Machine-learning estimates, not calculations

[ML-estimated HSE06] rutile (titanium dioxide), complex formed by interstitial iron and an arsenic substitutional on titanium (Fe_i–As_Ti) (remark: shallow levels aren't counted): (3+/2+) charge transition level above the VBM = 1.96 eV
[ML-predicted HSE06] 2H-aluminum nitride, complex formed by a strontium substitutional on aluminum and a scandium substitutional on aluminum (Sr_Al–Sc_Al) (remark: shallow levels aren't counted): (+/0) charge transition level above the VBM = 0.76 eV
[ML-HSE06] monoclinic zirconia, complex formed by interstitial carbon and a niobium substitutional on zirconium (C_i–Nb_Zr) (remark: shallow levels aren't counted): (-/2-) charge transition level above the VBM = 4.44 eV
[ML-estimated HSE06] 4H-silicon carbide, complex formed by interstitial fluorine and a boron substitutional on carbon (F_i–B_C) (remark: shallow levels aren't counted): (+/0) charge transition level above the VBM = 0.87 eV
[surrogate HSE06] monoclinic hafnium oxide, complex formed by interstitial cobalt and a beryllium substitutional on hafnium (Co_i–Be_Hf) (remark: shallow levels aren't counted): (-/2-) charge transition level above the VBM = 4.67 eV
[ML-estimated HSE06] α-quartz silica, complex formed by a phosphorus substitutional on silicon and a copper substitutional on silicon (P_Si–Cu_Si) (remark: shallow levels aren't counted): acceptor ionization energy (0/-) = 2.66 eV
[ML-HSE06] ordered Hf0.5Zr0.5O2 [#7], complex formed by interstitial carbon and an arsenic substitutional on oxygen (C_i–As_O), ordered alloy (remark: shallow levels aren't counted): (3+/+) charge transition level above the VBM = 3.29 eV
[surrogate HSE06] sapphire (alumina), complex formed by interstitial potassium and an yttrium substitutional on aluminum (K_i–Y_Al) (remark: shallow levels aren't counted): (+/-) charge transition level above the VBM = 7.43 eV
[ML-HSE06] beta-gallium oxide [#12], complex formed by interstitial potassium and a molybdenum substitutional on gallium (K_i–Mo_Ga) (remark: shallow levels aren't counted): (4+/3+) charge transition level above the VBM = 1.03 eV